Machine-learning estimates, not calculations

According to ML-predicted r2SCAN+rVV10, Pm-3m TmAu(111) on I41md TaAs(001) has a separation work of 3 J m-2.
At the ML-predicted r2SCAN+rVV10 level, rubidium hexachloroplatinate (100) grown on gadolinium tantalate (11-1) shows a separation work of 0.3 J m-2.